Estimated by a model fitted to DFT

CuAu-I ordered GaInAs₂ (space group P4̄m2), beryllium substituting for gallium neighboring vanadium in an interstitial position, chemically ordered alloy; ML-HSE06 (remark: shallow levels aren't counted); transition level ε(+/0) measured from the VBM 0.62 eV